Calculated results with some random noise added

- baddeleyite (ZrO$_{2}$), complex formed by substitutional silicon on the zirconium site and substitutional gallium on the zirconium site: approximate HSE06 binding energy (positive if they attract) (between neutral defects) 1.39 eV
- h-BN, complex formed by substitutional silicon on the boron site and nitrogen on the boron site: approximate HSE06 (remark: the host may rearrange around N_B–Si_B(0)) binding energy (positive if they attract) (between neutral defects) 0.58 eV
- β-Ga$_{2}$O$_{3}$, substitutional iron on the gallium site: approximate HSE06 transition level above valence band (+1/0) 0.48 eV
- diamond cubic Si, complex formed by an oxygen interstitial and a substitutional nitrogen atom: approximate HSE06 transition level above valence band (0/-1) 1.2 eV